formula  symmetry  method  r²SCAN bandgap including SOC [eV]
SrMgZnNP  P1̄, no. 2  ML-r²SCAN + spin-orbit coupling  1.58
Tl₂CaNb₆Br₁₈  R3̄, no. 148  ML-r²SCAN + spin-orbit coupling  1.00
PBiF₈  P2₁/m, no. 11  ML-r²SCAN + spin-orbit coupling  4.96
Cs₂CuAsO₄  P2₁/m, no. 11  ML-r²SCAN + spin-orbit coupling  2.50
Cs₇BaSiAs₇S₁₆  P1, no. 1  ML-r²SCAN + spin-orbit coupling  2.23
Y₃Mn₂Ge₃S₁₁  Pnma, no. 62  ML-r²SCAN + spin-orbit coupling  1.12
CsUO2(AsO3)3  P63mc  ML-r²SCAN + spin-orbit coupling  2.42
BaSrMgTeO₆  F4̄3m, no. 216  ML-r²SCAN + spin-orbit coupling  3.16
SrAgTeI  R3̄m, no. 166  ML-r²SCAN + spin-orbit coupling  1.96
Ba₂SrSeO₆  Fm3̄m, no. 225  ML-r²SCAN + spin-orbit coupling  3.39
NaLi₂Sc₂BiF₁₂  Pnnm, no. 58  ML-r²SCAN + spin-orbit coupling  5.40
CsZr₂(PO₄)₃ (cesium zirconium phosphate)  C2/c, no. 15  ML-r²SCAN + spin-orbit coupling  5.11
K₂Se₂O₇  C2/c, no. 15  ML-r²SCAN + spin-orbit coupling  4.08
Ti5H3CdN5O2  Pmm2  ML-r²SCAN + spin-orbit coupling  0.66
PdRe₂O₈  Fddd, no. 70  ML-r²SCAN + spin-orbit coupling  1.63
BaYAlSe₄  P2₁/m, no. 11  ML-r²SCAN + spin-orbit coupling  1.63
RbKGeF₆  P312, no. 149  ML-r²SCAN + spin-orbit coupling  7.05
Rb₂H₄TeO₆  C2/c, no. 15  ML-r²SCAN + spin-orbit coupling  3.63
InPO₃  R3̄, no. 148  ML-r²SCAN + spin-orbit coupling  2.54
Cs₄AlSbCl₁₂  I4₁/amd, no. 141  ML-r²SCAN + spin-orbit coupling  1.26
Zr₉Mn₄Zn₂O₂₄  P1̄, no. 2  ML-r²SCAN + spin-orbit coupling  2.46
CsLiAg₂S₂  P3̄m1, no. 164  ML-r²SCAN + spin-orbit coupling  1.27
K₃Bi₂NpTe₆  C2/m, no. 12  ML-r²SCAN + spin-orbit coupling  0.81
ZnGeF₆ (zinc hexafluorogermanate)  P4₂/mcm, no. 132  ML-r²SCAN + spin-orbit coupling  5.22